formula, theory, remark, elastic modulus (E) [GPa]
amorphous Si47Y27Ti26 oxide, ML-r2SCAN+rVV10, a learned potential made the glass, 90